According to ML-r2SCAN+rVV10, MgSiN₂(100) [Pna2₁]/K₂Pt(111) [Fm-3m] (remark: this method failed a lab check) has a work of separation per unit area of 0.88 J/m2.
At the ML-r2SCAN+rVV10 level, BaTiO₃(11-20) [R3m]/PdS(001) [P4₂/m] (remark: this method failed a lab check) shows a work of separation per unit area of 0.82 J/m2.